P6_3/mmc C(0001)/Fd-3m HfMo2(110) interface, coincidence cell 2 by ML-r2SCAN+rVV10 -> ΔΦ (C relative to HfMo2) 0.37 eV
Sn4Ir6Ca [P-6m2] by ML-r2SCAN -> C44 58.3 GPa
Sn3Tl3Li2NaF18 [P2/c] by ML-r2SCAN shifted to the HSE06 gap -> n_c(589 nm) 1.60
Ru2PuS6O24 [P3] by ML-r2SCAN shifted to the HSE06 gap -> long-wavelength birefringence 0.058
Rh3Pt2NiHf9 [Cmcm] by ML-r2SCAN -> ε_2^inter(3 eV) 12.7
Li2SeSn2 [I4_1/amd] by ML-r2SCAN -> ε_2^inter(1.25 eV) 14.5
MoZn10NbTa2Sc6 [R-3m] by ML-r2SCAN -> ε_2^inter(3 eV) 14.7
CoTmGe [Pnma] by ML-r2SCAN -> imaginary dielectric function ε_2(633 nm) 16.5